ML-r²SCAN+rVV10 predicts that the tetragonal Sn (110)/orthorhombic ZnGeN2 (010) interface (remark: this method failed a lab check) has a work of separation of 1.4 J m⁻².
ML-r²SCAN+rVV10 predicts that the orthorhombic BaAg2 (011)/cubic CeO2 (110) interface (remark: this method failed a lab check) has a work of separation of 1.3 J m⁻².